Machine-learning estimates for possibly hypothetical materials:

crystalline ZrAlN₂ on top of HfO₂ / ML-DFT-r2SCAN (remark: a learned potential made the glass) / work of separation with slabs frozen at the interface geometry: 2.99 J m⁻²
La₂Li₂Ba₇NF₁₉ [P-3m1] / ML-DFT-r2SCAN / ΔHf: -3.86 eV/atom
FrSO3F [P21/c] / ML-DFT-r2SCAN / static εr: 5.28
Al₃Er₃BaO₁₅ [P1] / ML-DFT-r2SCAN / electronic part of the relative permittivity at the r²SCAN level: 3.39
Ba8Cr3N8 [C2/m] / ML-DFT-r2SCAN / ΔHf: -0.84 eV/atom
junction between GaAs₁₋ₓSbₓ (x = 0.125) and In₀.₃₁₂₅Ga₀.₆₈₇₅As₀.₅₆₂₅Sb₀.₄₃₇₅, pseudomorphic on GaSb(110) / ML-HSE06 + SOC (remark: this method failed a lab check) / conduction band lineup (In₀.₃₁₂₅Ga₀.₆₈₇₅As₀.₅₆₂₅Sb₀.₄₃₇₅ measured from GaAs₀.₈₇₅Sb₀.₁₂₅): 0.31 eV
Li/AlN (000-1) stack / ML-DFT-r2SCAN / interface energy E_int: 1.16 J m⁻²
amorphous Si92Al8 oxynitride with 30% N / ML-DFT-HSE06 (remark: a learned potential made the glass) / estimated band gap including tail states: 4.83 eV